ZrNbSi (Pnma, no. 62) | ML-r²SCAN | imaginary part of the dielectric constant at a wavelength of 633 nm: 22
Nb6PtFe5 (C2/m) | ML-r²SCAN | imaginary part of the dielectric constant at a wavelength of 633 nm: 27
CaInZn4 (P6/mmm, no. 191) | ML-r²SCAN | imaginary part of the dielectric constant at a wavelength of 633 nm: 24
Sc2CoCa3 (R-3m, no. 166) | ML-r²SCAN | imaginary part of the dielectric constant at a wavelength of 633 nm: 11
Y2NiPd3Ga2 (P3m1) | ML-r²SCAN | imaginary part of the dielectric constant at a wavelength of 633 nm: 10
Sr2Pd2Rh (Immm) | ML-r²SCAN | imaginary part of the dielectric constant at a wavelength of 633 nm: 15
ZrSc7Ta4Co4 (Immm, no. 71) | ML-r²SCAN | imaginary part of the dielectric constant at a wavelength of 633 nm: 24
Ca3RhMn (Fmmm) | ML-r²SCAN | imaginary part of the dielectric constant at a wavelength of 633 nm: 12
Ba2SrLa3In3 (Fm-3m, no. 225) | ML-r²SCAN | imaginary part of the dielectric constant at a wavelength of 633 nm: 17
Zn2CuAu6Al (C2/m, no. 12) | ML-r²SCAN | imaginary part of the dielectric constant at a wavelength of 633 nm: 11
PrZn6 (P2/m, no. 10) | ML-r²SCAN | imaginary part of the dielectric constant at a wavelength of 633 nm: 28
Sc2SnS (I4_1/amd, no. 141) | ML-r²SCAN | imaginary part of the dielectric constant at a wavelength of 633 nm: 16